Machine-learning estimates, not calculations

Compound, Method, Work of separation [J m-2]
Cs2Se3(110) [Cmc21] with a BaH2(001) [Pnma] overlayer, ML-estimated r²SCAN+rVV10, 0.5
Rh2P(100) [Fm-3m] with a Pt(100) [Fm-3m] overlayer, ML-estimated r²SCAN+rVV10, 5